Learned estimates of DFT results for possibly hypothetical materials

[ML-hybrid DFT (HSE06)] amorphous Ti62Y30Si8 oxide (remark: a learned potential made the glass): estimated electronic band gap taking tail states into account = 4.2 eV
[ML-DFT (r2SCAN)] amorphous Si92Sr8 oxide (remark: a learned potential made the glass): estimated electronic band gap taking tail states into account = 4.6 eV